| formula | symmetry | functional | formation energy [eV/atom] |
|---|---|---|---|
| NiPd$_3$Zn | C2/m, #12 | ML-r²SCAN | -0.23 |